Estimates, from a fitted model

Columns: ML-estimated shear modulus [GPa]; ML-estimated Debye temperature [K]; ML-estimated melting point [K]; ML-estimated Young's modulus [gigapascals]
K₆Sc₄Ga₉Ag₃Se₂₄, 16, 198, 1100, 41
Al₂₀.₂Ir₀.₆Pt₁.₄, 52, 437, 1200, 140
K₃Na₂GaO₄, 21, 354, 1100, 54
Si₀.₈B₀.₂O₁.₉₇₂H₀.₀₁₆, 51, 626, 1300, 120
Ti₁.₀₁₅S₁.₉O₀.₁, 29, 334, 1400, 70
Nd₄Mn₃Al₂Ge₄O₂₀, 59, 459, 1700, 150
BeAs₂, 49, 417, 1300, 120
Hf₂Mg₂SiSnC, 70, 343, 1700, 170
SbTaCr₂O₈ (P4₂/mnm, #136), 110, 579, 2100, 290
DyGa3Sb4, 28, 237, 980, 72
Rh₄BrI₃O₄, 21, 190, 1100, 54
Nb₃Pt₇, 110, 318, 2200, 300
NiCu₂, 58, 376, 1300, 160
K₀.₉₅Li₀.₀₅B₅.₆₇, 90, 841, 2100, 220
SeAl₂, 30, 341, 1200, 75
Nb4AlN3, 120, 513, 2300, 310
CuIn₂, 27, 227, 690, 74
KBaF3, 19, 281, 1300, 49
Ti₄CuN₃, 120, 652, 2300, 310
PbS2, 25, 206, 1000, 63
Ba₂Zn₃As₀.₇₈P₁.₂₂O₂, 43, 289, 1600, 110
Al₀.₈Sb₀.₀₆₃₂Co₆.₂₅₆₈W₀.₈₈, 100, 445, 1500, 260
Sr₀.₇₅Ca₀.₂₅Al₂Si₂, 38, 406, 1300, 90
Al₁.₄₅Pt₂.₅₅, 72, 279, 1700, 200